Machine-learning estimates for known or invented materials (not simulated directly)

According to ML-r2SCAN+rVV10, a neutral selenium monovacancy (V_Se) in CdZnMgSe3 (P63/mcm) (Se-rich) has an E_form of 2.72 eV.
At the ML-r2SCAN level, the Tc3Ru/amorphous ZrO2 interface (remark: a learned potential made the glass; this method failed a lab check) shows an effective work function (EWF) of 4.28 eV.
At the ML-HSE06 level, RbFeTe2O7 (R-3m) shows an ion-clamped dielectric constant of 4.01.
According to ML-r2SCAN, Hf3Fe4Ge2Mo2 (Immm) has a predicted bandgap energy of 0.00 eV.
At the ML-r2SCAN level, amorphous Hf0.45Si0.3Al0.25O1.875 (remark: a learned potential made the glass) shows an ε(0) of 10.7.
According to ML-r2SCAN with HSE06's shift, amorphous Hf44B39Zr9Ti8 oxide (remark: a learned potential made the glass; this method failed a lab check) has a predicted Tauc gap of 4.48 eV.
According to ML-r2SCAN, the (21-31) surface plane of In17Tl2 (R-3m) has a workfunction of 3.90 eV.
According to ML-r2SCAN, the (112) surface plane of Al6CuLa (P4/mmm) has a surface energy of 1.05 J m⁻².
According to ML-RPBE, the (11-1) surface of Ce2UTaN6 (P21/c) has a ΔE_N (RPBE) of 0.76 eV.
According to ML-HSE06+SOC, the junction between Ga0.375Al0.625As and Si, strained to Si0.25Ge0.75 (001) (remark: this method failed a lab check) has a ΔEv (first layer relative to the second layer) of -0.17 eV.
According to ML-r2SCAN+rVV10, amorphous La63Sr27Zr10 oxide (remark: a learned potential made the glass) has an E_form of -3.51 eV atom⁻¹.
According to ML-r2SCAN+rVV10 with HSE06 band edges, Al(111) on LaInO3(100) (orthorhombic perovskite structure) has a ΦBn of 0.87 eV.
At the ML-r2SCAN+rVV10 level, the (010) surface plane of MgK4Si3H15 (Cmc21) shows an ionization potential (IP) of 3.82 eV.
According to ML-r2SCAN, Ru5Ga4Au (P4/mmm) has a bulk modulus B0 of 221 GPa.
According to ML-r2SCAN, SnCa4Se5 (I4/mmm) has a shear modulus μ of 32.6 GPa.
According to an ML model of a dielectric-dependent hybrid+SOC, the junction between Ag0.5Na0.5NbO3 and Bi0.5Y0.5ScO3, strained to YInO3 (001) (remark: this method failed a lab check) has a ΔEv (first layer relative to the second layer) of -0.20 eV.
At the ML-r2SCAN+rVV10 with HSE06 band edges level, a cubic Ni(100) contact on BaAg2S2(001) (I41/amd) (remark: this method failed a lab check) shows a ΦBn of 0.87 eV.
At the ML-r2SCAN level, the Tc3Y/amorphous ZrO2 interface (remark: a learned potential made the glass) shows an unrelaxed work of separation of 3.63 J m⁻².
At the ML-r2SCAN+U level, WTl2O6 (P42/mnm) (remark: without LO-TO splitting) shows a highest-frequency Γ mode without LO–TO splitting of 799 1/cm.
At the ML-r2SCAN level, AgIn4AlMg10 (P-4m2) shows a formation energy of -0.08 eV atom⁻¹.
At the ML-r2SCAN+rVV10 level, amorphous Zn47La35Hf18 oxide (remark: a learned potential made the glass) shows a mass density of 6.69 g/cm³.
According to ML-r2SCAN+rVV10, TaCaBaP2N4 (Pmm2) has a shear modulus μ of 38.8 GPa.
According to ML-r2SCAN, Nb10SrSiO19 (P63) has a predicted bandgap energy of 0.58 eV.
At the ML-r2SCAN+rVV10 with HSE06 band edges level, cubic HoAuSn(110) on tetragonal SrO2(001) (remark: 4f levels left out) shows a ΔEv (film relative to the substrate) of 2.80 eV.